Provenance: each value below was estimated by a machine-learned model emulating the named method, and none was calculated or measured. Some random noise has been added.

Note that the estimated r2SCAN segregation energy for Se substituting for Si at the interface of RhSi on SiGe(001) (remark: an idealized interface) is -1.70 eV.
For an interstitial Na atom at the Ge(111) face beneath a layer of CoSi2 (remark: an idealized interface), the estimated r2SCAN segregation energy per dopant atom is about -0.5 eV.
What does estimated HSE06 give for the pairwise binding energy of the nearest-neighbour configuration of Nb at a site normally held by Ge and the Nb_Ge substitutional defect in SiGe, ordered as zinc blende (the real alloy is random) (remark: all defects neutral)? 1.49 eV.
For a system consisting of the Au_Ga substitutional defect and Li at an interstitial site in adjacent positions in the β-Ga2O3 lattice, the estimated HSE06 neutral binding energy (referenced to the two isolated neutral defects, positive if pairing is favoured) is 2.64 eV.
For reference, the estimated r2SCAN relaxed work of adhesion for a film of Pd(001) on Sr-ended SrSnO3(010) (orthorhombic perovskite structure) with Cl at an areal density of 6.1 nm^-2 at the interface (remark: not checked against measurements) is 0.22 J/m2.
We report the estimated HSE06 interstitial detachment energy (cost of moving the added interstitial far from the cluster, all species neutral) for a vacancy whose nearest neighbours include two Zn in germanium after capturing Na at an interstitial site as 2.2 eV.
For the defect binding energy (pair and separate parts all uncharged, positive means bound) of the first-neighbour pair formed by an extra Fe atom between lattice sites and one Co atom in place of a host Ti atom in rutile TiO2, estimated HSE06 yields about 2.85 eV.
The work of adhesion (energy per area to part the interface into relaxed surfaces, leaving the impurity where the energy is lower) that estimated r2SCAN+rVV10 assigns to a film of Ag(001) on TiN(110) (rock salt structure) with 13.2 S atoms per square nanometre at the interface (remark: this method has passed no lab check, and failed one on pairs that react) is 0.81 J/m2.
Property: relaxed separation energy per unit area; system: In(101) on β-gallia-type Al2O3(100) with 0.71 ML of Cl where the two meet (remark: this method failed a lab check: a work of adhesion's change between two substrates); estimated r2SCAN+rVV10 value: 0.52 J/m².
Note on substitutional As on the C site and Na occupying one Si site in adjacent positions in the 3C-SiC lattice: association energy (energy released on pairing, with all species neutral) with estimated HSE06 is 2.96 eV.
Our estimated HSE06 estimate of the pair binding strength (energy by which the neutral pair lies below its separate neutral constituents) for an interstitial Sc atom and one Te atom in place of a host C atom on neighbouring sites in 4H-SiC is -0.34 eV.
For the energy of segregation (dopant at the optimal interface site minus dopant in the semiconductor) of an interstitial Fe atom placed at the TiPt3-on-Si(001) interface (remark: an idealized interface), estimated r2SCAN yields -0.9 eV.
